Surrogate-model predictions for materials that may not exist.

AgNb4C2S4 (P3m1) by ML-r2SCAN+rVV10 => plasma energy 3.1 eV
HgGa4Sb4Se (R3m), lithium-on-mercury substitution (Li_Hg) by ML-DD-RSH-CAM (remark: further charges may be stable) => (−/0) CTL above the VBM 0.0 eV
rhombohedral Bi2Te3 (0001)/cubic BaF2 (111) by ML-r2SCAN+rVV10 with HSE06 band edges => valence band offset ΔEv (positive if lower in BaF2) 3.7 eV
SrSeO4 (I-4) by ML-r2SCAN => average electron effective mass 0.6 m₀
LaAg2Sb2O4Te2 (I4/mmm) by ML-r2SCAN+rVV10 => plasma energy 2.5 eV
amorphous tantalum silicon hafnium oxide (Si/(Ta+Si+Hf) = 0.3, Hf/(Ta+Si+Hf) = 0.03) by ML-r2SCAN with HSE06's shift (remark: a learned potential made the glass; this method failed a lab check) => predicted optical band gap Eg from the Tauc plot 4.9 eV
Ba6TbAlGa10Ag6 (P-4m2) by ML-r2SCAN (remark: 4f levels left out) => predicted bandgap 0.0 eV
C4H4Ag2O4S (P2_1/c) by ML-r2SCAN+rVV10 => average electron effective mass 2.2 m₀
LaZn4CoNi4Pt4 (Cmcm) by ML-r2SCAN => shear modulus μ 59 GPa
InSe monolayer in contact with Cd (0001) by ML-r2SCAN+rVV10 => unrelaxed work of adhesion 0.4 J m⁻²
WRe2N3(110) surface (P4/mmm) by ML-r2SCAN => surface energy γ 2.5 J m⁻²
CaCu3Pt4O12 (Im-3), one copper and one platinum atom with their lattice sites swapped, charge: 0 by ML-r2SCAN => formation energy of a close antisite pair 1.3 eV